compound & method & remark & result \\
\hline
zirconium monosilicide (210) [Pnma] covered by Ge₄As₂Te₇(0001) & ML-r2SCAN+rVV10 & this method failed a lab check & W_sep 0.84 J m-2 \\
largely disordered IrMg on amorphous HfO2 with 4.5 O/nm² between them & ML-r²SCAN & a learned potential made the glass & rigid work of separation 4.14 J m-2 \\